These notes report only estimates from a machine-learned model of what the named methods would give, not calculations or measurements. Some random noise has been added.

ML-r2SCAN+rVV10 | Pt3Sn(111) in contact with rutile-type MgF2(101) across an interface containing 11.8 Cl atoms per square nanometre (remark: this method failed a lab check: a work of adhesion's change between two substrates) | work of adhesion (energy per area to part the interface into relaxed surfaces, leaving the impurity where the energy is lower) | 0.37 J/m²
When olivine-type BeAl2O4(101) coated with TiAl(101), with a sheet density of 1.1e15 F atoms per cm² at the boundary (remark: not checked against measurements) is treated with ML-r2SCAN, the relaxed film-substrate work of separation is 0.48 J/m2.
System: the Sc(0001)/B-ended aluminium diboride-type ZrB2(0001) stack with 11.5 O atoms per square nanometre between the layers (remark: this method has passed no lab check, and failed one on pairs that react); functional: ML-r2SCAN+rVV10; work of adhesion (energy per area to part the interface into relaxed surfaces, leaving the impurity where the energy is lower): 7.1 J/m2.
Based on ML-r2SCAN, the work of separation (relaxed, with the impurity staying on whichever surface gives the lower energy) for rock salt-type KBr(001) covered first with 0.50 ML of Al and then with Tl(0001) (remark: not checked against measurements) is estimated at 0.01 J/m².
Q: What is the ML-r2SCAN relaxed separation work for the Al(001)/Al-ended AlB2(0001) (aluminium diboride structure) junction incorporating 4.3 atoms of Cl per square nanometre (remark: not checked against measurements)? A: 0.5 J/m2.
The ML-r2SCAN+rVV10 prediction for the relaxed adhesion energy (work per area to split the interface, minimized over which surface keeps the impurity) of NiAl(110) in contact with MnP-type NiSi(111) across an interface containing O at a coverage of 0.44 ML (remark: this method has passed no lab check, and failed one on pairs that react) is about 1.79 J/m2.
For the interface between TiN(001) and CrB-type NbB(010) containing 7.2 B atoms per square nanometre (remark: this method has passed no lab check, and failed one on pairs that react), ML-r2SCAN+rVV10 gives the relaxed work of separation (cost per unit area of detaching the film, with the impurity on the more favourable face) as about 2.24 J/m².
We report the ML-r2SCAN relaxed work of adhesion for the Mo(110)/Si-ended CoSi(111) (FeSi structure) interface with a sheet density of 4.0e14 H atoms per cm² (remark: not checked against measurements) as 3.26 J/m2.
For an overlayer of Cu(111) on MoSi-ended Mo3Si(001) (A15 structure) with Ti at 2/3 monolayer coverage at the buried interface (remark: this method has passed no lab check, and failed one on pairs that react), the ML-r2SCAN+rVV10 relaxed work of separation (impurity left on the energetically preferred surface) is about 3.5 J/m².
The ML-r2SCAN+rVV10 value of the work of adhesion (energy per area to part the interface into relaxed surfaces, leaving the impurity where the energy is lower) for Pd(001) deposited over B at a dose of 7.0e14 cm^-2 on rock salt-type CaO(001) (remark: this method failed a lab check: a work of adhesion's change between two substrates) is 2.27 J/m2.
Q: What is the ML-r2SCAN+rVV10 relaxed separation work for a film of Bi(0001) on orthorhombic perovskite-type LaScO3(010) with an amount of F equivalent to 0.43 ML at the interface (remark: this method failed a lab check: a work of adhesion's change between two substrates)? A: 0.5 J/m2.
When In(101) bonded to Hf-ended aluminium diboride-type HfB2(0001) with Cl impurities at 5.2e14 cm⁻² in between (remark: not checked against measurements) is treated with ML-r2SCAN, the work of separation (relaxed separated slabs minus the joined interface, per unit area, with the impurity on its preferred side) is 0.7 J/m2.
We consider Au(111)/Ti-ended TiB2(0001) (aluminium diboride structure) with F at a coverage of 0.43 ML between film and substrate (remark: not checked against measurements), for which the ML-r2SCAN relaxed work of adhesion is 1.3 J/m2.
